tetragonal AuBaGe3 (I4mm, #107)
functional: ML-DFT-r2SCAN
product of electrical resistivity ρ and carrier mean free path λ: 20.9 ×10⁻¹⁶ Ω m²

Nb2SiC (Cmcm)
functional: ML-DFT-r2SCAN
product of electrical resistivity ρ and carrier mean free path λ: 15.4 ×10⁻¹⁶ Ω m²

CaCo2RhSi2 (Imma)
functional: ML-DFT-r2SCAN
product of electrical resistivity ρ and carrier mean free path λ: 17.9 ×10⁻¹⁶ Ω m²

ErAu2In (Fm-3m)
functional: ML-DFT-r2SCAN
product of electrical resistivity ρ and carrier mean free path λ: 11.2 ×10⁻¹⁶ Ω m²

orthorhombic AlLaZn4 (Cmcm, #63)
functional: ML-DFT-r2SCAN
product of electrical resistivity ρ and carrier mean free path λ: 17.2 ×10⁻¹⁶ Ω m²

hexagonal In6MgSr (P-6m2, #187)
functional: ML-DFT-r2SCAN
product of electrical resistivity ρ and carrier mean free path λ: 13.5 ×10⁻¹⁶ Ω m²

tetragonal AlBaMg2 (P4/nmm, #129)
functional: ML-DFT-r2SCAN
product of electrical resistivity ρ and carrier mean free path λ: 24.6 ×10⁻¹⁶ Ω m²

rhombohedral CaGa3La2 (R-3m, #166)
functional: ML-DFT-r2SCAN
product of electrical resistivity ρ and carrier mean free path λ: 21.4 ×10⁻¹⁶ Ω m²

tetragonal Al4MnZr (I-4m2, #119)
functional: ML-DFT-r2SCAN
product of electrical resistivity ρ and carrier mean free path λ: 25.0 ×10⁻¹⁶ Ω m²

LaSb6Se8 (Fm-3m)
functional: ML-r2SCAN+rVV10
product of electrical resistivity ρ and carrier mean free path λ: 34.4 ×10⁻¹⁶ Ω m²

monoclinic Ba2LiN4Os (P2_1/m, #11)
functional: ML-DFT-r2SCAN
product of electrical resistivity ρ and carrier mean free path λ: 87 ×10⁻¹⁶ Ω m²

SrZn10Ir2Rh8 (R3m)
functional: ML-DFT-r2SCAN
product of electrical resistivity ρ and carrier mean free path λ: 14.2 ×10⁻¹⁶ Ω m²